According to ML-r²SCAN, ordered Mg0.5Zn0.5As2 (#22) has a high-frequency relative permittivity of 11.
According to ML-HSE06, SrY2ZrO6 (P21/c) has a high-frequency relative permittivity of 3.8.
At the ML-HSE06 level, Ba4Sr2Ca2SnSbAs5 (#36) shows a high-frequency relative permittivity of 9.
At the ML-HSE06 level, FeSiSbO6 (#102) shows a high-frequency relative permittivity of 4.3.
According to ML-r²SCAN, ordered GaTa0.1Nb0.9O4 (#3) has a high-frequency relative permittivity of 4.9.
According to ML-r²SCAN, LaMgON (#29) has an optical dielectric constant calculated with r2SCAN of 5.3.
At the ML-r²SCAN level, C18H11N3O2 (#1) shows a high-frequency relative permittivity of 3.3.
According to ML-r²SCAN, pyrochlore-type Pd2In2O7 has a high-frequency relative permittivity of 8.0.
At the ML-r²SCAN level, K5SiO4(OH) (C2/m) shows a high-frequency relative permittivity of 2.4.
According to ML-r²SCAN, Sn8ON10 (#166) has an optical dielectric constant calculated with r2SCAN of 6.8.
At the ML-r²SCAN level, Li5InSe4 (#11) shows an optical dielectric constant calculated with r2SCAN of 4.8.
According to ML-r²SCAN, Rb2Ca2(SeO4)3 (#8) has an optical dielectric constant calculated with r2SCAN of 2.5.